Output of a DFT surrogate for known or invented materials.

With ML-hybrid DFT (HSE06), we obtain for S on F's site in K5Y2Si4O13F (P21/m) (remark: further charges may be stable) a (0/+) defect level above the top of the valence band of 0.6 eV.